Machine-learning estimates, not calculations

estimated HSE06 run on baddeleyite (ZrO₂), C(Zr)–Si(Zr) center finished: E_bind (isolated defects minus complex) for C(Zr)²⁻ + Si(Zr)²⁻ -> (C(Zr)-Si(Zr))⁴⁻ = 0.98 eV
estimated HSE06 run on zinc-blende InP in F-43m, B on In's site next to Ga on P's site (remark: shallow levels aren't counted) finished: transition level ε(2-/-) measured from the VBM = 1.25 eV